Estimated by a model fitted to DFT

Calculations on the P_Hf-Sr_Hf pair in monoclinic HfO2 with estimated HSE06 (remark: shallow levels aren't counted) yield a (-3/-5) level measured from the valence band maximum of 5.54 eV.